ML estimates for materials that may not exist (not first-principles results)

Ga7BN8 (Cm, #8), Mg substitutional on Ga, in the growth environment that most promotes this defect
functional: ML-r2SCAN with HSE06 band edges
remark: further charges may be stable
formation energy (charge -1, Fermi level at VBM): 2.17 eV

Bi2OS2 (P-1, #2), S-on-Bi antisite defect, in the growth environment that most promotes this defect
functional: ML-r2SCAN+rVV10 with HSE06 band edges
remark: further charges may be stable
formation energy (charge -1, Fermi level at VBM): 3.10 eV

NaTbCdTe3 (Cmcm), N on Te's site, in the growth that favours it most
functional: ML-r2SCAN+rVV10 with HSE06 band edges
remark: further charges may be stable
formation energy (charge -1, Fermi level at VBM): 2.70 eV

CuIn2PS2 (I-4m2, #119), Se substitutional on P, in the growth environment that most promotes this defect
functional: ML-r2SCAN with HSE06 band edges
remark: further charges may be stable
formation energy (charge -1, Fermi level at VBM): 2.28 eV